Compound; Space group; Method; Remark; top zone-centre optical mode [cm⁻¹]
Mn1 S5 Sr2 Zr1; #36; ML-r²SCAN+D4; without LO-TO splitting; 370
K2Ga4Te4S3; Pmc21; ML-r2SCAN meta-GGA; without LO-TO splitting; 372
As1 Br1 Ca2 O4; #57; ML-r2SCAN meta-GGA; without LO-TO splitting; 886
MgWO4·H2O; #14; ML-r2SCAN meta-GGA; without LO-TO splitting; 3619
Ca2 Hg2 O12 Ti3 Zr1; #14; ML-r2SCAN meta-GGA; without LO-TO splitting; 813
Ca1 P2 Se8 Si1; #186; ML-r2SCAN meta-GGA; without LO-TO splitting; 518
N2 S1 Zr2; #164; ML-r2SCAN meta-GGA; without LO-TO splitting; 601
Ga2SnI8; C2/m; ML-r²SCAN+rVV10; without LO-TO splitting; 230
AlPO3; R-3; ML-r²SCAN+U; without LO-TO splitting; 985
Lu2 O6 W1; #15; ML-r2SCAN meta-GGA; without LO-TO splitting; 898
Ag1 In31 Se32 Te16; #8; ML-r²SCAN+rVV10; without LO-TO splitting; 234
Ag1 Cu3 Ga1 I7; #215; ML-r2SCAN meta-GGA; without LO-TO splitting; 186
Cu1 Se6 Ta2; #12; ML-r²SCAN+rVV10; without LO-TO splitting; 274
Ag2NiZr2F14; C2/m; ML-r2SCAN meta-GGA; without LO-TO splitting; 623
Ba6 Ca2 N24 Ti11 Zr3; #15; ML-r2SCAN meta-GGA; without LO-TO splitting; 843
ZrPb7O16; Immm; ML-HSE06 hybrid DFT; without LO-TO splitting; 698